Properties predicted by machine learning for possibly hypothetical materials:

When the nickel disilicide (110)/single-layer molybdenum disulfide contact is calculated with ML-r2SCAN+rVV10 with HSE06 band edges (remark: this method failed a lab check), the electron barrier is 0.73 eV. When the In₀.₂₅Ga₀.₇₅As₀.₁₈₇₅Sb₀.₈₁₂₅–gallium antimonide heterointerface, pseudomorphic on GaSb(110) is calculated with ML-HSE06 + spin-orbit coupling (remark: this method failed a lab check), the electron barrier from the first layer into the second is 0.30 eV. We ran ML-HSEsol on KMg₄Sb₃ (P4/mmm, No. 123) and found that its static dielectric constant is 15.0. When a dilute Si solute in Sn (I4/mmm) is calculated with ML-DFT (r2SCAN), the heat of solution from its element is 1.04 eV. When thallium(0001) on top of tantalum(V) nitride (011) (pseudobrookite type) is calculated with ML-r2SCAN+rVV10 with HSE06 band edges, the electron barrier is 0.00 eV. We ran ML-DFT (r2SCAN) on a Hf₃W gate electrode on amorphous alumina, with 2 O/nm² at the interface (remark: a learned potential made the glass; this method failed a lab check) and found that its effective work function is 3.67 eV. We ran ML-DFT (r2SCAN) on the (110) surface of Fe3PdN (Pm-3m) and found that its work function is 3.95 eV. When a-Pd₆₃N₃₇ (2.795 g/cm3) is calculated with ML-r2SCAN+rVV10 (remark: a learned potential made the glass), the formation energy is 0.24 eV/atom. When the (11-21) surface of TcSi2 (P6222) is calculated with ML-DFT (PBEsol), the work function is 4.68 eV. When a magnesium germanium nitride (010) [Pna2₁]/YCuS₂(100) [Pnma] stack is calculated with ML-r2SCAN+rVV10 (remark: this method failed a lab check), the work of separation is 1.10 J/m². We ran ML-r2SCAN+rVV10 on rhodium(111) on top of titanium carbide (001) (rock salt type) (remark: this method failed a lab check) and found that its work of separation is 3.74 J/m². When La₆Si₂Ni₃O₁₆ (C2, No. 5) is calculated with ML-DFT (r2SCAN), the static dielectric constant is 22.0.